At the ML-r2SCAN with hybrid band edges level, a-Al₀.₅Ta₀.₅O₁.₂₂N₀.₅₂ on monolayer molybdenum disulfide (remark: a learned potential made the glass; this method failed a lab check) shows a CBO (Al₀.₅Ta₀.₅O₁.₂₂N₀.₅₂ relative to MoS₂) of 1.13 eV.
At the ML-r2SCAN with hybrid band edges level, a-Zr₀.₈Y₀.₂O₁.₃₈N₀.₃₅ on gallium nitride (remark: a learned potential made the glass; this method failed a lab check) shows a CBO (Zr₀.₈Y₀.₂O₁.₃₈N₀.₃₅ relative to GaN) of 0.93 eV.
At the ML-r2SCAN with hybrid band edges level, amorphous Tm0.8Y0.2O1.5 on GaN (remark: a learned potential made the glass; this method failed a lab check; 4f levels left out) shows a CBO (Tm₀.₈Y₀.₂O₁.₅ relative to GaN) of 1.35 eV.
According to ML-r2SCAN with hybrid band edges, a-Ta₀.₉La₀.₁Se₂.₄ on 4H-SiC (remark: a learned potential made the glass; this method failed a lab check) has a CBO (Ta₀.₉La₀.₁Se₂.₄ relative to 4H-SiC) of 0.38 eV.
According to ML-r2SCAN with hybrid band edges, a-Y₀.₆Nb₀.₄O₁.₉ on monolayer molybdenum ditelluride (remark: a learned potential made the glass; this method failed a lab check) has a CBO (Y₀.₆Nb₀.₄O₁.₉ relative to MoTe₂) of 1.45 eV.
At the ML-r2SCAN with hybrid band edges level, a-B₀.₈Mg₀.₂O₁.₄ on germanium (remark: a learned potential made the glass; this method failed a lab check) shows a CBO (B₀.₈Mg₀.₂O₁.₄ relative to Ge) of 4.45 eV.
At the ML-r2SCAN with hybrid band edges level, a-Al₀.₈La₀.₂O₁.₀₉N₀.₂₇ on 4H-SiC (remark: a learned potential made the glass; this method failed a lab check) shows a CBO (Al₀.₈La₀.₂O₁.₀₉N₀.₂₇ relative to 4H-SiC) of 0.80 eV.
According to ML-r2SCAN with hybrid band edges, a-La₀.₆Sc₀.₄O₁.₅ on monolayer molybdenum disulfide (remark: a learned potential made the glass; this method failed a lab check) has a CBO (La₀.₆Sc₀.₄O₁.₅ relative to MoS₂) of 3.66 eV.
According to ML-r2SCAN with hybrid band edges, amorphous Al0.5Ho0.5O0.91N0.39 on GaN (remark: a learned potential made the glass; this method failed a lab check; 4f levels left out) has a CBO (Al₀.₅Ho₀.₅O₀.₉₁N₀.₃₉ relative to GaN) of 1.38 eV.
According to ML-r2SCAN with hybrid band edges, amorphous Ti0.9Ta0.1O2.05 on monolayer WSe2 (remark: a learned potential made the glass; this method failed a lab check) has a CBO (Ti₀.₉Ta₀.₁O₂.₀₅ relative to WSe₂) of -0.33 eV.
At the ML-r2SCAN with hybrid band edges level, a-Ta₀.₆Si₀.₄O₂.₃ on monolayer molybdenum disulfide (remark: a learned potential made the glass; this method failed a lab check) shows a CBO (Ta₀.₆Si₀.₄O₂.₃ relative to MoS₂) of 1.33 eV.
According to ML-r2SCAN with hybrid band edges, a-Tm₀.₈Nb₀.₂O₁.₇ on gallium nitride (remark: a learned potential made the glass; this method failed a lab check; 4f levels left out) has a CBO (Tm₀.₈Nb₀.₂O₁.₇ relative to GaN) of 1.28 eV.
At the ML-r2SCAN with hybrid band edges level, a-Sc₀.₉Tm₀.₁O₀.₉₁N₀.₃₉ on gallium nitride (remark: a learned potential made the glass; this method failed a lab check; 4f levels left out) shows a CBO (Sc₀.₉Tm₀.₁O₀.₉₁N₀.₃₉ relative to GaN) of 1.05 eV.
At the ML-r2SCAN with hybrid band edges level, amorphous Be0.7Nb0.3O1.45 on GaN (remark: a learned potential made the glass; this method failed a lab check) shows a CBO (Be₀.₇Nb₀.₃O₁.₄₅ relative to GaN) of 1.33 eV.
At the ML-r2SCAN with hybrid band edges level, a-InYO₃ on 4H-SiC (remark: a learned potential made the glass; this method failed a lab check) shows a CBO (InYO₃ relative to 4H-SiC) of -1.50 eV.
According to ML-r2SCAN with hybrid band edges, a-P₀.₇Ta₀.₃O₂.₅ on 4H-SiC (remark: a learned potential made the glass; this method failed a lab check) has a CBO (P₀.₇Ta₀.₃O₂.₅ relative to 4H-SiC) of 2.54 eV.
At the ML-r2SCAN with hybrid band edges level, a-Zr₂O₅ on SiGe (remark: a learned potential made the glass; this method failed a lab check) shows a CBO (Zr₂O₅ relative to SiGe) of 1.42 eV.
According to ML-r2SCAN with hybrid band edges, amorphous Zr0.7Ge0.3O2 on monolayer MoSe2 (remark: a learned potential made the glass; this method failed a lab check) has a CBO (Zr₀.₇Ge₀.₃O₂ relative to MoSe₂) of 1.30 eV.
According to ML-r2SCAN with hybrid band edges, a-B₀.₇Si₀.₃O₁.₆₅ on gallium nitride (remark: a learned potential made the glass; this method failed a lab check) has a CBO (B₀.₇Si₀.₃O₁.₆₅ relative to GaN) of 4.58 eV.
According to ML-r2SCAN with hybrid band edges, a-Ge₀.₈In₀.₂O₁.₉ on gallium nitride (remark: a learned potential made the glass; this method failed a lab check) has a CBO (Ge₀.₈In₀.₂O₁.₉ relative to GaN) of 0.09 eV.
At the ML-r2SCAN with hybrid band edges level, a-Si₀.₇Ga₀.₃O₁.₈₅ on monolayer tungsten disulfide (remark: a learned potential made the glass; this method failed a lab check) shows a CBO (Si₀.₇Ga₀.₃O₁.₈₅ relative to WS₂) of 1.44 eV.
According to ML-r2SCAN with hybrid band edges, a-Tb₀.₆Dy₀.₄O₁.₂₉N₀.₁₄ on gallium nitride (remark: a learned potential made the glass; this method failed a lab check; 4f levels left out) has a CBO (Tb₀.₆Dy₀.₄O₁.₂₉N₀.₁₄ relative to GaN) of 1.23 eV.
At the ML-r2SCAN with hybrid band edges level, amorphous Hf0.8Ca0.2O1.8 on monolayer MoSe2 (remark: a learned potential made the glass; this method failed a lab check) shows a CBO (Hf₀.₈Ca₀.₂O₁.₈ relative to MoSe₂) of 2.45 eV.
At the ML-r2SCAN with hybrid band edges level, amorphous Hf0.9N0.1O1.95 on GaN (remark: a learned potential made the glass; this method failed a lab check) shows a CBO (Hf₀.₉N₀.₁O₁.₉₅ relative to GaN) of 1.79 eV.
According to ML-r2SCAN with hybrid band edges, a-Ho₀.₆Si₀.₄O₁.₇ on silicon (remark: a learned potential made the glass; this method failed a lab check; 4f levels left out) has a CBO (Ho₀.₆Si₀.₄O₁.₇ relative to Si) of 2.06 eV.
According to ML-r2SCAN with hybrid band edges, a-Tl₀.₈Si₀.₂O₁.₆ on monolayer molybdenum disulfide (remark: a learned potential made the glass; this method failed a lab check) has a CBO (Tl₀.₈Si₀.₂O₁.₆ relative to MoS₂) of 1.14 eV.
According to ML-r2SCAN with hybrid band edges, a-Ta₀.₇Al₀.₃O₂.₂ on SiGe (remark: a learned potential made the glass; this method failed a lab check) has a CBO (Ta₀.₇Al₀.₃O₂.₂ relative to SiGe) of 1.19 eV.
At the ML-r2SCAN with hybrid band edges level, a-Ge₀.₅Si₀.₅O₁.₂₂N₀.₅₂ on gallium nitride (remark: a learned potential made the glass; this method failed a lab check) shows a CBO (Ge₀.₅Si₀.₅O₁.₂₂N₀.₅₂ relative to GaN) of 1.84 eV.
According to ML-r2SCAN with hybrid band edges, a-Hf₂Er₂O₇ on 4H-SiC (remark: a learned potential made the glass; this method failed a lab check; 4f levels left out) has a CBO (Hf₂Er₂O₇ relative to 4H-SiC) of 0.50 eV.
According to ML-r2SCAN with hybrid band edges, a-Mg₀.₈P₀.₂O₁.₃ on silicon (remark: a learned potential made the glass; this method failed a lab check) has a CBO (Mg₀.₈P₀.₂O₁.₃ relative to Si) of 2.17 eV.
According to ML-r2SCAN with hybrid band edges, a-Al₀.₆Mg₀.₄O₁.₃ on 3C-SiC (remark: a learned potential made the glass; this method failed a lab check) has a CBO (Al₀.₆Mg₀.₄O₁.₃ relative to 3C-SiC) of 2.74 eV.
According to ML-r2SCAN with hybrid band edges, a-Ca₀.₉Al₀.₁O₁.₀₅ on 4H-SiC (remark: a learned potential made the glass; this method failed a lab check) has a CBO (Ca₀.₉Al₀.₁O₁.₀₅ relative to 4H-SiC) of -0.38 eV.